* O7Sr2Ta2 (space group No. 74): ML-r2SCAN predicted smallest valence-to-conduction band separation at the same k-point 3.68 eV